Calculated results with some random noise added

According to approximate HSE06, an oxygen vacancy complexed with a lanthanum substitutional on hafnium in ferroelectric orthorhombic HfO2 has a complex binding energy (isolated defects minus complex) for Fermi energy at the conduction band edge of 0.52 eV.